# Properties predicted by machine learning for known or invented materials (not first-principles results)

- tungsten (P6/mmm, #191), isolated Ir solute atom: ML-r2SCAN heat of solution from its element 0.10 eV
- iridium (Fm-3m, #225), isolated Ge solute atom: ML-r2SCAN heat of solution from its element 0.46 eV
- elemental silver (P6<sub>3</sub>/mmc, #194), isolated P solute atom: ML-r2SCAN heat of solution from its element 0.68 eV
- bcc molybdenum, isolated Au solute atom: ML-r2SCAN heat of solution from its element 1.25 eV
- platinum (Fm-3m, #225), isolated Ni solute atom: ML-r2SCAN heat of solution from its element -0.39 eV
- fcc metallic rhodium, isolated Cr solute atom: ML-r2SCAN heat of solution from its element -0.57 eV
- Au (I4/mmm), dilute Si solute: ML-r2SCAN heat of solution from its element 0.97 eV
- ruthenium metal (P6<sub>3</sub>/mmc, #194), isolated Sb solute atom: ML-r2SCAN heat of solution from its element 1.01 eV